Estimates, from a fitted model

For each compound: ML-estimated C_11 [GPa]; ML-estimated thermal conductivity [W/(m K)]; ML-estimated bulk modulus [GPa]; ML-estimated atomic volume [Å³]; ML-estimated highest phonon frequency [cm^-1]
Tm2CN2O2: 196 5.6 133 13.4 2000
Zn2O: 119 8.3 79 14.0 470
C0.85Si0.15O2: 26.0 3.39 15.4 14.0 2000
RbPNCl₃: 19.9 0.87 11.3 27 980
Sn₄Mn₂Hf: 135 7.5 85 19.6 220
Ga₀.₂Nb₀.₈V: 252 10.7 176 15.6 310
Ir₄Er₄Ba₃Rb₆O₂₀: 169 1.76 90 15.9 710
barium chlorate (Ba(ClO₃)₂): 40.1 1.56 26.7 16.2 1000
Ni₀.₃₂Fe₀.₆₈: 142 67 118 12.0 290
Ga₂Ni₂LuC: 223 18.5 147 13.5 600
Ca₂AsCl: 80 2.84 38.5 26 240
V₃Mn₃La₃Ge₄: 156 3.40 89 19.3 290
Fe0.744Al0.186O: 262 4.50 169 10.0 630
Ni₈Co₂Zr: 274 37.6 192 11.8 300
AuTaV: 289 18.6 206 16.1 260
Ba₀.₃Y₀.₇: 37.3 2.99 22.4 40 140
Mo₃Sb₆.₂₆Te₀.₇₄: 185 3.65 112 22 270
ScV6Sn5.27Al0.73: 223 3.05 122 17.6 370
GaO₄V: 223 3.86 111 11.9 990
Nb₀.₃Mo₀.₇: 383 101 239 16.3 290
LiNbH₂S₄: 31.4 2.05 13.8 20 1800
Co₀.₉₉₇₇Au₀.₀₀₂₃: 296 140 191 11.1 260
Fe₀.₂Co₀.₈Si₂.₃₃: 273 22.3 169 13.0 450
FeSi4: 262 10.5 144 13.8 480